Estimated by a model fitted to DFT

When the Re interstitial with charge +3 in polar orthorhombic HfO2 is calculated with estimated HSE06, the rate-limiting migration barrier is 2.99 eV.